However they are worded, all statements below give machine-learned estimates of the named method's results, not calculations or measurements. Some random noise has been added.

With ML-r2SCAN+rVV10, the relaxed separation energy per unit area for the Nb(110)/YB-terminated aluminium diboride-structured YB2(11-21) interface after the addition of F at 10.4 atoms per nm² (remark: this method has passed no lab check, and failed one on pairs that react) is 1.26 J/m2.
For Sn(100) deposited over 3.1 O atoms per square nanometre on Ti-terminated 312 MAX-structured Ti3SiC2(0001) (remark: this method has passed no lab check, and failed one on pairs that react), we find the ML-r2SCAN+rVV10 relaxed work of separation (impurity left on the energetically preferred surface) to be 2.2 J/m2.
[ML-r2SCAN+rVV10] The relaxed adhesion energy (work per area to split the interface, minimized over which surface keeps the impurity) for Nb(110) bonded to anti-CdI2-structured Ta2C(01-11) with S at a coverage of 1/4 ML in between (remark: this method has passed no lab check, and failed one on pairs that react) is about 2.13 J/m2.
For the relaxed interfacial work of separation of SiC(110) (zinc blende type) coated with Au(111), with an amount of S equivalent to 1/2 ML at the boundary (remark: this method failed its lab check), ML-r2SCAN+rVV10 yields about 0.4 J/m2.
Evaluating the film-substrate work of separation (including relaxation, with the impurity remaining on the surface where it is more stable) for Ga(010)/fluorite-structured ThO2(110) with B at a coverage of 1 ML between film and substrate (remark: not checked against measurements) with ML-r²SCAN gives 0.81 J/m2.
Using ML-r2SCAN+rVV10, we find that the relaxed interfacial work of separation for W(110)/rock salt-structured NbC(110) with a sheet density of 1.1e15 Al atoms per cm² between film and substrate (remark: this method has passed no lab check, and failed one on pairs that react) is 3.8 J/m2.
We report the ML-r2SCAN+rVV10 relaxed separation work for Fe(110) on O-terminated delafossite-structured PdCoO2(0001) with 7.3e14 O atoms per square centimetre between them (remark: this method has passed no lab check, and failed one on pairs that react) as about 1.3 J/m2.
The ML-r2SCAN+rVV10 functional places the film-substrate work of separation (including relaxation, with the impurity remaining on the surface where it is more stable) for Au(001) on rutile-structured IrO2(110) with 0.56 ML of N between them (remark: this method has passed no lab check, and failed one on pairs that react) at 1.4 J/m2.
We report the ML-r2SCAN+rVV10 relaxed interfacial work of separation for the Rh(111)/MnP-structured PtSi(011) junction incorporating an amount of S equivalent to 1/4 ML (remark: this method has passed no lab check, and failed one on pairs that react) as 2.0 J/m2.
Going by ML-r2SCAN+rVV10, the work of separation (relaxed, with the impurity staying on whichever surface gives the lower energy) for NiAl(110)/rock salt-structured TiC(110) with 2.5 atoms/nm² of S between film and substrate (remark: this method has passed no lab check, and failed one on pairs that react) should be 2.8 J/m2.
For the work of separation (relaxed separated slabs minus the joined interface, per unit area, with the impurity on its preferred side) for rock salt-structured HfN(001) covered first with 8.7 atoms of Cl per square nanometre and then with NiAl(110) (remark: not checked against measurements), the ML-r²SCAN value is 0.1 J/m2.
Result for the Sr(001)-on-Ti-terminated Mn5Si3-structured Ti5Si3(0001) interface carrying 10.5 Cr atoms per square nanometre (remark: not checked against measurements), ML-r²SCAN level, interfacial work of separation (both surfaces relaxed, impurity retained by the one that binds it more strongly): 1.5 J/m2.
